Estimates for ideal, clean interfaces

| compound | theory | remark | work of separation (WoS) [J/m^2] |
|---|---|---|---|
| P63/mmc Ti(0001)/Pnma Sr2Ge(100) interface | estimated r²SCAN+rVV10 | this method failed a lab check: work of separation | 1.54 |
| P4/mmm SrNb4O6(001)/P-3m1 Ba3MgNb2O9(01-11) interface | estimated r²SCAN+rVV10 | this method failed a lab check: work of separation | 2.96 |